Surrogate-model predictions

Formula; Method; Remark; Work of separation W_sep [J/m^2]
AgMg(110) on BaO-ended BaSnO3(001) (cubic perovskite structure); ML-estimated r2SCAN+rVV10; this method failed a lab check: a work of adhesion's change between two substrates; 0.74
film of TiSi2(111) (Fddd) on tetragonal BaSrTi2O6(110) [perovskite (100)]; ML-estimated r2SCAN+rVV10; this method failed a lab check: work of separation; 1.22
Pnma CoB(110) on Fm-3m Al(100); ML-estimated r2SCAN+rVV10; -; 3.61
P63/mmc Pm(0001) on Pm-3m TmTl(110); ML-estimated r2SCAN+rVV10; -; 2.07
film of cubic Nb3Ge(110) on cubic NiAl(110); ML-estimated r2SCAN+rVV10; -; 3.8
film of tetragonal CuAl2(101) on rhombohedral KLaTe2(01-12); ML-estimated r2SCAN+rVV10; this method failed a lab check: work of separation; 0.77
P-3m1 Ta2C(0001) on Fm-3m LaH2(111); ML-estimated r2SCAN+rVV10; -; 2.37
film of pyrite CuS2(110) on NaCl-type PaN(100); ML-estimated r2SCAN+rVV10; -; 2.93
film of cubic Co2MnSi(111) on orthorhombic NbB(010); ML-estimated r2SCAN+rVV10; -; 5.17
film of anti-ThCr2Si2-type Gd2BiO2(001) on orthorhombic Sb2S3(100); ML-estimated r2SCAN+rVV10; this method failed a lab check: work of separation; 2.47
film of hexagonal Mg(0001) on hexagonal Hf3Al3C5(0001); ML-estimated r2SCAN+rVV10; -; 1.77
film of bcc Cr(100) on orthorhombic Ti3B4(001); ML-estimated r2SCAN+rVV10; -; 3.3
Pnma Fe3C(010) on R-3m Bi2Te3(0001); ML-estimated r2SCAN+rVV10; this method failed a lab check: work of separation; 1.86
film of tetragonal ZrH2(112) on inverse perovskite Ti3AlN(100); ML-estimated r2SCAN+rVV10; -; 2.28
film of cubic Laves phase LuIr2(100) on tetragonal ZnGa2S4(100); ML-estimated r2SCAN+rVV10; this method failed a lab check: work of separation; 1.83
film of rhombohedral NaLuS2(10-14) on orthorhombic Sb2Se3(100); ML-estimated r2SCAN+rVV10; -; 0.34